Within ML-r2SCAN, AmCs5O6 (C2/m) is found to have a bulk modulus of 34.3 GPa. Within ML-HSE06, ScBiCl6 (R3) is found to have a predicted Eg of 4.70 eV. Within ML-r2SCAN, paired Ba-on-Zn and Zn-on-Ba antisites in ZnBa2B6O12 (R-3) (charge: 0) is found to have an antisite pair formation energy (nearby sites) of 3.39 eV. Within ML-r2SCAN+rVV10 with HSE06 band edges, the Td-WTe2/1L HfS2 junction (remark: this method failed a lab check) is found to have an n-SBH of 0.24 eV. YSbS3 (Pnma) was studied in ML-r2SCAN+rVV10, where its average linear thermal expansivity at T = 300 K equals 11.9 ppm/°C. Within ML-r2SCAN+rVV10, the (112) surface of K2NpPaIn8Se5 (Cm) is found to have a specific surface energy of 0.49 J/m^2. Within ML-r2SCAN, a (11-1)-oriented AsO2 surface (P2_1/c) (from the bulk band edges) is found to have an IP of 7.52 eV. Within ML-r2SCAN+rVV10, a (112)-oriented Bi2Cu2Cs surface (I4/mmm) is found to have a vacuum work function of 3.48 eV. Within ML-r2SCAN+rVV10, glassy Ge22As45Se33 (remark: a learned potential made the glass) is found to have a formation energy of -0.02 eV atom⁻¹. Within ML-r2SCAN, ordered Zn0.75Mg0.25S (P-43m) is found to have an electron band mass of 0.222 m_0. CaZrO3/Ca0.5Pb0.5SnO3 on LaScO3(001) was studied in an ML model of a dielectric-dependent hybrid + SOC (remark: this method failed a lab check), where its VBO (CaZrO3 relative to Ca0.5Pb0.5SnO3) equals -1.15 eV. Within ML-r2SCAN, V2O5 (P2_1/c) (remark: without LO-TO splitting) is found to have a maximum zone-center phonon frequency (no LO-TO splitting) of 1082 cm⁻¹.